# Machine-learning estimates for known or invented materials (not simulated directly)

With ML-r²SCAN on a learned potential's paths, we obtain for cobalt vacancy hopping in Mg2Co3Ga (#166) (path: the easiest) a diffusion barrier of 1.22 eV.
Calculations on interstitial selenium (Se_i) diffusion in CdInPSe (#160) (path: the easiest) with ML-r²SCAN+rVV10 on a learned potential's paths yield a diffusion barrier of 0.57 eV.
With ML-HSE06 on a learned potential's paths, we obtain for interstitial sulfur (S_i) diffusion in Mg4TeSe2S (#160) (path: the easiest) a diffusion barrier of 0.63 eV.
With ML-r²SCAN on a learned potential's paths, we obtain for sodium vacancy hopping in Na2MgCdP2 (#156) (ion charge: 3, path: the easiest) a diffusion barrier of 0.49 eV.
With ML-r²SCAN+rVV10 on a learned potential's paths, we obtain for indium vacancy hopping in In3GaSb4 (#215) (ion charge: 3, path: the easiest) a diffusion barrier of 1.47 eV.
Calculations on O migration by the vacancy mechanism in Ta4Fe2Bi2SeO18 (C2/c) (charge: -2, path: the easiest) with ML-r²SCAN+U on a learned potential's paths yield a diffusion barrier of 1.04 eV.
With ML-r²SCAN+rVV10 on a learned potential's paths, we obtain for yttrium vacancy hopping in Y2Te3 (yttrium(III) telluride) (#70) (ion charge: 3, path: the easiest) a diffusion barrier of 1.31 eV.
Calculations on interstitial germanium (Ge_i) diffusion in SrZn2Al2Ge2 (#164) (path: the easiest) with ML-r²SCAN on a learned potential's paths yield a diffusion barrier of 0.52 eV.